Calculated results with some random noise added

approximate hybrid DFT (HSE06) run on monoclinic ordered Hf0.5Zr0.5O2 (space group Pc, no. 7), pair made of Hf-site Mg and Hf-site La, alloy with ordered site occupancy (remark: the host may rearrange around La_Hf–Mg_Hf(+1)) finished: charge-state transition level (+/0) referenced to the VBM = 0.72 eV
approximate hybrid DFT (HSE06) run on cubic boron monoarsenide (space group F-43m, no. 216), vacancy on the As sublattice (remark: v_As(+1) can rearrange into a lower defect; v_As(0) can rearrange into a lower defect) finished: charge-state transition level (+/0) referenced to the VBM = 0.83 eV
approximate hybrid DFT (HSE06) run on quartz (silicon(IV) oxide) (space group P3221, no. 154), pair made of Cu at an interstitial site and O-site S (remark: S_O–Cu_i(+2) is lower with its parts further apart) finished: charge-state transition level (2+/+) referenced to the VBM = 0.86 eV
approximate hybrid DFT (HSE06) run on w-aluminium nitride, Al-site Mn finished: charge-state transition level (+/0) referenced to the VBM = 1.22 eV
approximate hybrid DFT (HSE06) run on β-gallium sesquioxide (space group C2/m, no. 12), pair made of Ga-site Fe and O-site C finished: charge-state transition level (0/-) referenced to the VBM = 3.62 eV
approximate hybrid DFT (HSE06) run on α-aluminum(III) oxide, pair made of a vacancy on the Al sublattice and Al-site La (remark: La_Al–v_Al(0) can rearrange into a lower defect; the host may rearrange around La_Al–v_Al(0); La_Al–v_Al can rearrange into a lower defect) finished: charge-state transition level (0/-) referenced to the VBM = 1.9 eV
approximate hybrid DFT (HSE06) run on hexagonal boron nitride, pair made of B-site Mg and B-site Mg (remark: Mg_B–Mg_B can rearrange into a lower defect) finished: charge-state transition level (0/2-) referenced to the VBM = 3.16 eV
approximate hybrid DFT (HSE06) run on bixbyite In2O3 (space group Ia-3), Ga on In's site next to Ga on In's site finished: charge-state transition level (+/0) referenced to the VBM = 0.41 eV